Estimates, from a fitted model

For each compound: ML-estimated band gap [eV]; ML-estimated highest optical mode frequency [cm^-1]; ML-estimated melting point T_m [K]
Ba$_3$P$_2$(SeO$_4$)$_4$, 5.00 1048 1200
Mg$_3$Al$_2$Cr$_6$Si$_9$O$_{30}$, 4.02 1067 1800
Ba3Y2(PS4)4, 3.39 591 1300
Cu$_{0.84}$Ag$_{1.26}$Zn$_{1.03}$Ge$_{0.42}$Si$_{0.54}$Se$_4$, 1.77 411 1100
Hf0.99Cu0.01S2, 2.00 331 1800
As$_2$Ni$_3$S$_8$, 1.18 456 940
K$_2$SiTe$_3$, 1.79 415 850
Cs$_3$InSe$_3$ (cesium indium selenide), 2.82 208 980